A fitted model's guesses.

Formula  Symmetry  System  Theory  Remark  Result
ScMn3Au2Se8  C2/m, monoclinic  Mn/Sc site exchange, charge: 0  ML-r2SCAN  -  total energy change on exchanging the positions of two nearby atoms -0.03 eV
Ba2As6S11  P1  -  ML-r2SCAN  without LO-TO splitting  maximum zone-center phonon frequency (no LO-TO splitting) 415 cm^-1
Ta (110) [Im-3m]/ZnAl2S4 (110) [Fd-3m]  -  -  ML-r2SCAN+rVV10  this method failed a lab check  ideal work of separation (W_sep) 2.24 J m⁻²
HgFTeI  Pmma, orthorhombic  -  ML-HSE06+D3  -  predicted band gap 1.74 eV